Zr11NbSn6 (space group P-31m), (0001) surface
functional: ML-r2SCAN
surface energy: 1.55 J/m²

monoclinic SnCaO₃ (space group P2₁/m, monoclinic)
functional: ML-r2SCAN
hole mass: 3.07 m_e

Lu5HfMg4 (space group C2/m)
functional: ML-r2SCAN
estimated band gap: 0.00 eV

tetragonal IrHfSiAs (space group P4/nmm, tetragonal), (111) slab
functional: ML-r2SCAN
work function: 4.44 eV

cubic La (space group Fm3̄m, cubic), Si at infinite dilution
functional: ML-r2SCAN
heat of solution from its element: -1.01 eV

tetragonal CdHgS₂ (space group P4̄m2, tetragonal)
functional: ML-r2SCAN
hole mass: 0.77 m_e

monoclinic BiSc₃Te₆ (space group P2₁/c, monoclinic), interchange of one Sc atom and one Bi atom, charge: 0
functional: ML-r2SCAN+rVV10
energy to exchange two nearby atoms: 0.06 eV

RuAl(110) coating on SrHfO₃(001)
functional: ML-r2SCAN+rVV10 with HSE06 band edges
electron barrier: 2.07 eV

AlSb/In₀.₁₈₇₅Al₀.₂₅Ga₀.₅₆₂₅P heterojunction, strained to InP (001)
functional: ML-HSE06 with spin–orbit coupling
remark: this method failed a lab check
electron barrier from the first layer into the second: -0.34 eV

amorphous SiO₂/HfO₂ stack with an oxide layer whose cations are 50% cerium and 50% tin at a combined areal density of 3.6×10¹⁴ cm⁻²
functional: ML-r2SCAN
remark: a learned potential made the glass; this method failed a lab check; the HfO2 is largely crystalline
threshold shift: -0.310 V

Ac2ReTc3I2O16 (space group Pm), (12-1) surface, from the bulk band edges
functional: ML-HSE06
ionization potential: 7.39 eV

Ga₀.₆₈₇₅In₀.₃₁₂₅As/AlAs heterojunction, strained to AlAs₀.₈₁₂₅P₀.₁₈₇₅ (001)
functional: ML-HSE06 with spin–orbit coupling
remark: this method failed a lab check
electron barrier from the first layer into the second: 0.35 eV

tetragonal CrTi₃P₂ (space group P4̄m2, tetragonal)
functional: ML-r2SCAN
shear modulus: 96 GPa

tetragonal Th₂ScO₂S₃ (space group I4/mmm, tetragonal)
functional: ML-HSE06
estimated band gap: 0.00 eV

a-Ge₄₉As₂₂Sb₂₀S₉
functional: an ML model of a learned potential
density: 5.01 g/cm³

amorphous Y50Hf39Si11 oxide
functional: ML-r2SCAN+rVV10
remark: a learned potential made the glass
Young's modulus: 122 GPa

tetragonal Hf₄CaO₉ (space group I4̄, tetragonal), (110) slab
functional: ML-r2SCAN+U
surface energy: 1.39 J/m²

orthorhombic Ga₂CaO₄ (space group Ama2, orthorhombic)
functional: ML-r2SCAN, quasi-harmonic to first order
mean linear thermal expansion at 300 K by r2SCAN: 6.8 10⁻⁶/K

orthorhombic TmCsSiSe₄ (space group P2₁2₁2₁, orthorhombic)
functional: ML-r2SCAN and r2SCAN+rVV10
electronic permittivity: 4.86

tetragonal Nb₄RhCe₃O₁₅ (space group P4/mbm, tetragonal)
functional: ML-r2SCAN
shear modulus: 81 GPa

monoclinic In₃AgNa₂ (space group Cm, monoclinic)
functional: ML-r2SCAN
shear modulus: 15.0 GPa

Rh₂Sb/Si(111) interface, with Pt segregation
functional: ML-r2SCAN with HSE06 band edges
remark: this method failed a lab check
electron barrier: 0.64 eV

Ba2Si5N8 (space group Pmn21), N vacancy
functional: ML-DD-RSH-CAM
remark: further charges may be stable
transition level above valence band (0/-1): 4.00 eV

tetragonal URa₂O₅ (space group I4mm, tetragonal)
functional: ML-HSE06
electronic permittivity: 3.67

orthorhombic SbAsTe₃ (space group Pnma, orthorhombic), (410) slab, from the bulk band edges
functional: ML-r2SCAN
ionization potential: 4.84 eV

monoclinic HfPrN₃ (space group C2/m, monoclinic), (100) slab
functional: ML-r2SCAN
remark: 4f levels left out
ionization potential: 3.24 eV

NbRuAu (space group Cmcm)
functional: ML-r2SCAN
energy of formation: -0.20 eV per atom

monoclinic MgP₂O₆ (space group C2/c, monoclinic), N-for-O substitution (N_{O})
functional: ML-HSE06
remark: further charges may be stable
transition level above valence band (0/-1): 2.47 eV

orthorhombic Hf₂Ge₃Te (space group Ama2, orthorhombic)
functional: ML-r2SCAN
estimated band gap: 0.00 eV

cubic ScY₃O₆ (space group Ia3̄, cubic)
functional: ML-r2SCAN
mean linear thermal expansion at 300 K: 7.2 ppm/K

YSi2N3 (space group P-31m), interstitial Si, in the growth that favours it most
functional: ML-r2SCAN with HSE06 band edges
remark: further charges may be stable
formation energy with Fermi level in mid gap: 4.32 eV

amorphous Ge11Sb6Te83
functional: ML-r2SCAN+rVV10
remark: a learned potential made the glass
formation energy: 0.09 eV/atom